Estimated by a model fitted to DFT

| compound | method | remark | result |
|---|---|---|---|
| Pt2Si(101) [I4/mmm] grown on ZnS(110) [F-43m] | ML-predicted r²SCAN+rVV10 | this method failed a lab check: work of separation | work of interfacial separation 1.05 J/m2 |
| Au(100) [Fm-3m] grown on Bi2SiO5(100) [Cmc21] | ML-predicted r²SCAN+rVV10 | this method failed a lab check: work of separation | work of interfacial separation 0.95 J/m2 |
| Ag2F(01-11) [P-3m1] grown on MgB2(10-11) [P6/mmm] | ML-predicted r²SCAN+rVV10 | - | work of interfacial separation 2.26 J/m2 |
| Cu(100) [Fm-3m] grown on SrMoO4(101) [I41/a] | ML-predicted r²SCAN+rVV10 | this method failed a lab check: work of separation | work of interfacial separation 0.64 J/m2 |
| SnS2(0001) [P-3m1] grown on CaTiO3(010) [Pnma] | ML-predicted r²SCAN+rVV10 | - | work of interfacial separation 0.47 J/m2 |
| F-43m AlP(111)A on Fm-3m CaF2(111) | ML-predicted r²SCAN+rVV10 | - | work of interfacial separation 1.14 J/m2 |
| Nb4O5(101) [P42/nmc] grown on KErS2(0001) [R-3m] | ML-predicted r²SCAN+rVV10 | this method failed a lab check: work of separation | work of interfacial separation 0.86 J/m2 |
| Fm-3m CaF2(111) on R-3m TlSbTe2(0001) | ML-predicted r²SCAN+rVV10 | - | work of interfacial separation 0.19 J/m2 |
| TaRu(101) [P4/mmm] grown on PdSb2(100) [Pa-3] | ML-predicted r²SCAN+rVV10 | - | work of interfacial separation 2.58 J/m2 |
| IrSi(011) [Pnma] grown on CrB4(001) [Pnnm] | ML-predicted r²SCAN+rVV10 | - | work of interfacial separation 3.3 J/m2 |
| ScB12(111) [Fm-3m] grown on RbYS2(10-14) [R-3m] | ML-predicted r²SCAN+rVV10 | this method failed a lab check: work of separation | work of interfacial separation 0.95 J/m2 |
| ZnO(11−20) (wurtzite structure) with a NiAl(110) overlayer | ML-predicted r²SCAN+rVV10 | this method failed a lab check: a work of adhesion's change between two substrates | work of separation (WoS) 1.52 J/m2 |
| Ca2Pt3O8(0001) [R-3m] grown on Ba4Ta2O9(0001) [P63/m] | ML-predicted r²SCAN+rVV10 | - | work of interfacial separation 1.29 J/m2 |
| KMgF3(100) [Pm-3m] grown on KN3(112) [I4/mcm] | ML-predicted r²SCAN+rVV10 | - | work of interfacial separation 0.5 J/m2 |
| BiTi8O7(010) [Cmmm] grown on Fe(100) [Im-3m] | ML-predicted r²SCAN+rVV10 | - | work of interfacial separation 3.66 J/m2 |
| RuO2(101) [P42/mnm] grown on Sb(0001) [R-3m] | ML-predicted r²SCAN+rVV10 | - | work of interfacial separation 0.66 J/m2 |
| Fm-3m Au(100) on Fm-3m SrS(100) | ML-predicted r²SCAN+rVV10 | this method failed a lab check: work of separation | work of interfacial separation 1.01 J/m2 |
| Mo5Ge3(110) [I4/mcm] grown on CsCl(110) [Pm-3m] | ML-predicted r²SCAN+rVV10 | this method failed a lab check: work of separation | work of interfacial separation 0.54 J/m2 |
| Ac(111) [Fm-3m] grown on Al(111) [Fm-3m] | ML-predicted r²SCAN+rVV10 | - | work of interfacial separation 1.98 J/m2 |
| P-4m2 AlGaAs2(100) [zincblende (110)] on Pnma SrSnO3(001) | ML-predicted r²SCAN+rVV10 | - | work of interfacial separation 2.03 J/m2 |
| Ca(111) on TiSi2(001) (C54 structure) | ML-predicted r²SCAN+rVV10 | this method has passed no lab check, and failed one on pairs that react | work of separation (WoS) 1.81 J/m2 |
| I41/amd TiO2(112) on I-4 ZnGa2Se4(100) | ML-predicted r²SCAN+rVV10 | - | work of interfacial separation 0.25 J/m2 |
| TbZn(111) [Pm-3m] grown on WS2(0001) [P63/mmc] | ML-predicted r²SCAN+rVV10 | this method failed a lab check: work of separation | work of interfacial separation 1.62 J/m2 |
| P213 FeSi(100) on Fm-3m NaI(110) | ML-predicted r²SCAN+rVV10 | - | work of interfacial separation 0.72 J/m2 |
| TaMoN(001) [P4/nmm] grown on FeCo(110) [Pm-3m] | ML-predicted r²SCAN+rVV10 | - | work of interfacial separation 2.4 J/m2 |
| SrPd2(110) [Fd-3m] grown on La3TaO7(001) [Cmcm] | ML-predicted r²SCAN+rVV10 | this method failed a lab check: work of separation | work of interfacial separation 1.36 J/m2 |
| Ti6Ge5(011) [Ibam] grown on Zr2InN(10-10) [P63/mmc] | ML-predicted r²SCAN+rVV10 | - | work of interfacial separation 2.31 J/m2 |
| CaMg2Bi2(0001) [P-3m1] grown on Rb2HgO2(101) [I4/mmm] | ML-predicted r²SCAN+rVV10 | - | work of interfacial separation 0.68 J/m2 |
| Ti3AlC2(0001) [P63/mmc] grown on MgSiAs2(100) [I-42d] | ML-predicted r²SCAN+rVV10 | this method failed a lab check: work of separation | work of interfacial separation 3.47 J/m2 |
| MoB2(10−14) (rhombohedral MoB2 structure) with an Al(111) overlayer | ML-predicted r²SCAN+rVV10 | this method has passed no lab check, and failed one on pairs that react | work of separation (WoS) 2.68 J/m2 |
| Pmc21 ScAlN2(100) [wurtzite (11-20)] on Pnma LaInO3(110) | ML-predicted r²SCAN+rVV10 | - | work of interfacial separation 2.56 J/m2 |
| NbIr3(100) [Pm-3m] grown on HoTl(111) [Pm-3m] | ML-predicted r²SCAN+rVV10 | - | work of interfacial separation 4.05 J/m2 |